These calculated values have been blurred a little, so none is exact

When the Zn(Si)-B(Si) associate in diamond cubic Si in Fd-3m, cubic is calculated with approximate HSE06 hybrid DFT (remark: at or just beyond a band edge in HSE06), the (3-/2-) thermodynamic transition level above the valence band edge is 1.68 eV. When the Zr(Hf)-S(O) associate in monoclinic HfO2 is calculated with approximate HSE06 hybrid DFT, the binding energy of the complex (energy cost of separating the pair) for S(O)[0] + Zr(Hf)[0] ⇌ (S(O)–Zr(Hf))[0] is -0.07 eV. When Mg on Ti's site next to Mg on Ti's site in anatase TiO2 in I41/amd is calculated with approximate HSE06 hybrid DFT (remark: the host may rearrange around Mg_Ti–Mg_Ti(0)), the binding energy of the complex (energy cost of separating the pair) for Mg(Ti)[0] + Mg(Ti)[0] ⇌ (Mg(Ti)–Mg(Ti))[0] is 0.77 eV. We ran approximate HSE06 hybrid DFT on the Li(i)-Mg(Si) associate in alpha-quartz SiO2 in P3_221, trigonal (remark: the host may rearrange around Mg_Si–Li_i(+2)) and found that its (+/2+) thermodynamic transition level above the valence band edge is 0.04 eV. When Ge on Ga's site next to interstitial H in beta-Ga2O3 in C2/m is calculated with approximate HSE06 hybrid DFT, the binding energy of the complex (energy cost of separating the pair) for Ge(Ga)[+] + H(i)[+] + 2 e⁻ ⇌ (Ge(Ga)–H(i))[0] is 0.44 eV. We ran approximate HSE06 hybrid DFT on Ga on Mg's site next to interstitial H in MgO in Fm-3m and found that its binding energy of the complex (energy cost of separating the pair) for Ga(Mg)[+] + H(i)[-] ⇌ (Ga(Mg)–H(i))[0] is 1.33 eV. We ran approximate HSE06 hybrid DFT on P on N's site next to interstitial F in wurtzite GaN in P63mc and found that its (-/+) thermodynamic transition level above the valence band edge is 1.72 eV. When As on B's site next to C on As's site in cubic BAs in F-43m is calculated with approximate HSE06 hybrid DFT (remark: As_B–C_As(+1) can rearrange into a lower defect; As_B–C_As can rearrange into a lower defect), the binding energy of the complex (energy cost of separating the pair) for As(B)[2+] + C(As)[-] ⇌ (As(B)–C(As))[+] is 2.21 eV.